Surrogate-model predictions

compound & symmetry & case & theory & remark & result \\
\hline
zinc-blende InP & - & nickel interstitial defect neighboring substitutional lithium on the indium site & ML-predicted HSE & shallow levels aren't counted & transition level below conduction band (0/-1) 0.39 eV \\
alpha-Al2O3 & R-3c & Y on Al's site next to Zr on Al's site & ML-HSE & - & binding energy (positive if they attract) (between neutral defects) 0.36 eV \\
2H-WSe$_2$ & P6$_3$/mmc & substitutional sodium on the tungsten site neighboring substitutional molybdenum on the tungsten site & surrogate HSE & shallow levels aren't counted & transition level below conduction band (0/-1) 1.11 eV \\
zinc-blende ZnTe & F$\bar{4}$3m & interstitial yttrium diffusion, charge state +3 & ML-estimated r²SCAN & - & migration barrier 1.39 eV \\
wurtzite GaN & P63mc & Be on Ga's site next to Na on Ga's site & ML-estimated HSE & - & binding energy (positive if they attract) (Be_Ga(0) + Na_Ga(0) → Be_Ga–Na_Ga(0)) 1.23 eV \\
rutile SnO$_2$ & P4$_2$/mnm & lithium interstitial defect neighboring substitutional boron on the tin site & ML-predicted HSE & - & binding energy (positive if they attract) (B_Sn(0) + Li_i(+1) → B_Sn–Li_i(+1)) 0.83 eV \\
alpha-quartz SiO$_2$ & P3$_2$21 & copper interstitial defect neighboring substitutional arsenic on the silicon site & ML-HSE & - & binding energy (positive if they attract) (between neutral defects) 4.34 eV \\
diamond cubic Si & Fd-3m & Se on Si's site next to interstitial F & surrogate HSE & shallow levels aren't counted & transition level below conduction band (+1/0) 0.03 eV \\
InGaZnO$_4$ & P2/m & substitutional magnesium on the gallium site neighboring substitutional potassium on the gallium site, long-range-ordered alloy & ML-estimated HSE & - & binding energy (positive if they attract) (K_Ga(-2) + Mg_Ga(-1) → K_Ga–Mg_Ga(-3)) -0.71 eV \\
tetragonal SrTiO$_3$ & - & vacant oxygen site neighboring substitutional silicon on the strontium site & estimated HSE & - & binding energy (positive if they attract) (Si_Sr(0) + v_O(+2) → Si_Sr–v_O(+2)) 0.31 eV \\
monoclinic HfO$_2$ & P2$_1$/c & interstitial titanium diffusion, charge state +3 & ML-HSE & - & migration barrier 2.6 eV \\
zinc-blende ZnS & F$\bar{4}$3m & interstitial vanadium diffusion, charge state +1 & ML-r²SCAN & - & migration barrier 1 eV \\
beta-Ga$_2$O$_3$ & - & iron interstitial defect neighboring substitutional sulfur on the oxygen site & surrogate HSE & - & binding energy (positive if they attract) (between neutral defects) 0.05 eV \\
diamond-cubic Ge & Fd$\bar{3}$m & substitutional zinc atom neighboring a substitutional arsenic atom & ML-HSE & - & binding energy (positive if they attract) (As_Ge(+1) + Zn_Ge(-2) → As_Ge–Zn_Ge(-1)) 0.87 eV \\
diamond (C) & - & substitutional palladium atom neighboring a substitutional beryllium atom & ML-HSE & - & binding energy (positive if they attract) (Be_C(-1) + Pd_C(0) → Be_C–Pd_C(-1)) 4 eV \\
cuprite (Cu$_2$O) & - & vacant copper site neighboring substitutional silicon on the copper site & estimated HSE & - & binding energy (positive if they attract) (Fermi level at the conduction band's bottom) 0.17 eV \\
2H-AlN & - & substitutional rhenium on the aluminum site neighboring substitutional carbon on the aluminum site & ML-predicted HSE & - & binding energy (positive if they attract) (C_Al(+1) + Re_Al(+2) → C_Al–Re_Al(+3)) -0.17 eV \\
zinc-blende GaAs & F-43m & Lu on Ga's site next to interstitial C & ML-predicted HSE & shallow levels aren't counted & transition level below conduction band (+2/+1) 1.33 eV \\
4H-SiC & P6$_3$mc & substitutional chromium on the silicon site neighboring substitutional aluminum on the carbon site & ML-HSE & - & binding energy (positive if they attract) (between neutral defects) 1.11 eV \\
hexagonal La$_2$O$_3$ & - & vacant lanthanum site neighboring substitutional calcium on the lanthanum site & surrogate HSE & - & binding energy (positive if they attract) (Ca_La(-1) + v_La(0) → Ca_La–v_La(-1)) 0.37 eV \\
zircon-type HfSiO$_4$ & I4$_1$/amd & interstitial tantalum diffusion, charge state +3 & estimated HSE & - & migration barrier 0.67 eV \\
monoclinic ZrO$_2$ & P2$_1$/c & vacant zirconium site neighboring substitutional scandium on the zirconium site & surrogate HSE & shallow levels aren't counted & transition level below conduction band (-3/-5) 2.95 eV \\
YOF & R-3m & N migration by the interstitial mechanism, rhombohedral, charge -1 & ML-HSE & - & migration barrier 1.63 eV \\
anatase TiO$_2$ & I4$_1$/amd & lithium interstitial defect neighboring a copper interstitial defect & estimated HSE & - & binding energy (positive if they attract) (Cu_i(+3) + Li_i(+1) → Cu_i–Li_i(+4)) -0.11 eV \\